Estimates, from a fitted model

For each compound: ML-estimated fundamental gap [electron volts]; ML-estimated thermal conductivity λ [W m⁻¹ K⁻¹]; ML-estimated compression modulus [GPa]
CsAu0.1Cu0.9C2, 3.13, 2.90, 24.9
Ba0.25PPd0.75S, 1.37, 3.18, 65
Na2Ta4S4O19, 4.13, 2.15, 42.7
Tl0.485Cs0.015GePb1.75S4, 1.91, 0.55, 28.8
N1.95B0.05H8IrCl6, 2.61, 1.40, 16.3
Ge0.02Sn0.98S, 1.13, 1.27, 34.5
Ba3SnTe4, 1.55, 0.88, 31.2
Na2ZnCu4Ge4Se12, 1.58, 0.89, 40.6